Surrogate-model predictions for possibly hypothetical materials (not calculations)

formula; symmetry; functional; remark; result
Ni2Rh2O5; P-1; ML-r2SCAN+rVV10; -; mh 3.9 m₀
1L arsenene/Ag(100) interface; -; ML-r2SCAN+rVV10 with HSE06 band edges; this method failed a lab check; n-type Schottky barrier 0.55 eV
Te2NiC2; P-3m1; ML-r2SCAN, quasi-harmonic to first order; -; direction-averaged linear expansion coefficient αL(300 K) computed with the r2SCAN functional 12.4 10⁻⁶/K
BaMnNi6; Fm-3m; ML-r2SCAN; -; formation energy per atom 0.10 eV per atom